Machine-learning estimates, not calculations

According to surrogate HSE06, the P_O–V_O complex, q = +1 in monoclinic HfO2 has a long-range migration barrier of 2.6 eV.
According to ML-HSE06, mobile interstitial Zr [+1] in 4H-SiC has a migration enthalpy of 2.39 eV.